Q: What does ML-r2SCAN meta-GGA give for the (001) surface plane of tetragonal Ba2Ag4GeSb3 [P-4m2, #115]?
A: The surface formation energy is 0.66 J m⁻².

Q: What does ML-r2SCAN meta-GGA give for the (210) surface plane of cubic Nb6MgNi [Pm-3, #200]?
A: The surface formation energy is 2.17 J m⁻².